Machine-learning estimates, not calculations

| Formula | Method | Remark | Work of separation [J/m²] |
|---|---|---|---|
| film of Fd3̄m Si (110) on Amm2 KNbO₃ (010) | surrogate r²SCAN+rVV10 | - | 1.4 |
| film of C2/m Ni₃Sn₄ (201̄) on I4/mmm La₂O₂Te (101) | surrogate r²SCAN+rVV10 | this method failed a lab check: work of separation | 1 |
| film of Pm3̄m MgPd (110) on P6/mmm VB₂ (101̄2) | surrogate r²SCAN+rVV10 | - | 2.8 |
| Pmmn Cu3Sn(100) on P3121 GeO2(10-10) | surrogate r²SCAN+rVV10 | this method failed a lab check: work of separation | 2.2 |
| film of C2/c GdNbO₄ (010) on P6₃/mmc BN (0001) | surrogate r²SCAN+rVV10 | - | 0.3 |
| film of Pnma Ru₂Si (010) on P6/mmm TiB₂ (0001) | surrogate r²SCAN+rVV10 | - | 6 |
| Fe (110)/AlN (101̄0) | surrogate r²SCAN+rVV10 | this method failed its lab check | 2.5 |
| film of I4/mmm Sr₄P₂O (101) on P3₁21 B₂O₃ (011̄1) | surrogate r²SCAN+rVV10 | - | 1.1 |
| film of Fd3̄m YPt₂ (110) on Pnma GdAlO₃ (100) | surrogate r²SCAN+rVV10 | this method failed a lab check: work of separation | 2 |
| film of Pna2₁ BeSiN₂ (010) on Fm3̄m Li₂S (111) | surrogate r²SCAN+rVV10 | - | 1.1 |
| film of Cmmm Ta₅B₆ (010) on Fm3̄m Mg₂Sn (110) | surrogate r²SCAN+rVV10 | this method failed a lab check: work of separation | 2.4 |
| film of P3̄m1 Pd₃P₂S₈ (0001) on Fm3̄m RbBr (100) | surrogate r²SCAN+rVV10 | - | 0.1 |